Note: every value here is a machine-learned estimate of the named method's result; none was calculated or measured. Some random noise has been added.

As for In on a host lattice site placed at the AuCu3-on-Si(001) interface (remark: an idealized interface), the segregation energy (best interface site versus semiconductor bulk, negative values favour pile-up) with ML-estimated r2SCAN comes out at -1.48 eV.
Our ML-estimated HSE06 estimate of the pair binding energy for interstitial F directly beside Pd at an interstitial site in SiGe (F-43m) (remark: all defects neutral) is 1.27 eV.
ML-estimated r2SCAN bulk-to-interface transfer energy (dopant energy at the best interface site minus that in the semiconductor) for one F atom in an interstitial position at the SiGe(110) face beneath a layer of Na (remark: an idealized interface): about -3.1 eV.
System: a single Cl interstitial at the interface that SiGe(110) forms with Y3Si5 (remark: an idealized interface); functional: ML-estimated r2SCAN; segregation energy per atom (most stable interface position minus a position inside the semiconductor): -3.97 eV.
Evaluating the relaxed film-substrate work of separation for Pd(111) on tetragonal zirconia-type HfO2(101) with 2.2e14 atoms/cm² of B where the two meet (remark: this method failed a lab check: a work of adhesion's change between two substrates) with ML-estimated r2SCAN+rVV10 gives 1.72 J/m².
Property: dopant segregation energy (positive if the dopant prefers the semiconductor interior to every interface site); system: an interstitial Li atom at an interface site in the SrSi/Ge(001) stack (remark: an idealized interface); ML-estimated r2SCAN value: -0.5 eV.
As for vanadium substituting for B directly beside the Cr_B substitutional defect in cubic BN, the neutral-pair binding energy (positive when the pair is more stable than its separate neutral parts) with ML-estimated HSE06 comes out at about 0.5 eV.
Within ML-estimated r2SCAN, the minimum segregation energy (interface minus semiconductor interior, at the most favourable site) for one Ta atom in an interstitial position at the interface of Ge(111) with an overlayer of Pt (fcc) (remark: an idealized interface) comes to -3.14 eV.
The ML-estimated HSE06 neutral binding energy (referenced to the two isolated neutral defects, positive if pairing is favoured) for a defect pair in SiC (P63mc) with the Pt_i defect next to Ga occupying one Si site is 3.2 eV.
For a layer of Al(111) on a substrate of MoSi2(101) (molybdenum disilicide structure) with 11.1 Zr atoms per square nanometre sandwiched between them (remark: this method has passed no lab check, and failed one on pairs that react), the relaxed film-substrate work of separation expected from ML-estimated r2SCAN+rVV10 is about 3.4 J/m2.
Note that the ML-estimated HSE06 defect-pair binding energy for germanium containing a single Mn atom replacing Ge and Sr on a host lattice site as nearest neighbours (remark: all defects neutral) is 1.21 eV.
The entry for an interface holding 9.3 atoms/nm² of N between Rh(001) and delafossite-type PtCoO2(01-12) (remark: this method has passed no lab check, and failed one on pairs that react) records the ML-estimated r2SCAN+rVV10 work of separation (relaxed separated slabs minus the joined interface, per unit area, with the impurity on its preferred side) as 2.5 J/m².
Turning to substitutional Ge on the Si site at the interface between Zr5Si3 (Mn5Si3 type) and Si(111) (remark: an idealized interface), the ML-estimated r2SCAN segregation energy amounts to 0.4 eV.
Question: For a complex of substitutional vanadium on the Ti site and an interstitial Zn atom at nearest-neighbour separation in TiO2 (P42/mnm), what is the binding energy (energy released when two neutral defects form a neutral pair) in ML-estimated HSE06? Answer: 0.88 eV.
This section concerns interstitial Cr attached to a monovacancy with three Zn substituted in its first shell in Si (remark: all defects neutral), whose incremental interstitial binding energy in ML-estimated HSE06 is 1.9 eV.
